Estimated by a model fitted to DFT

compound  system  method  binding energy (positive if they attract) (between neutral defects) [eV]
Si (elemental silicon)  Si–N defect pair (Siᵢ–N_Si)  ML-HSE06  3.06